| Compound | Space group | Theory | Hole eff. mass (ab plane) [m0] |
|---|---|---|---|
| K₂CaCoF₆ | P4/mmm | ML-r²SCAN+U | 20.7 |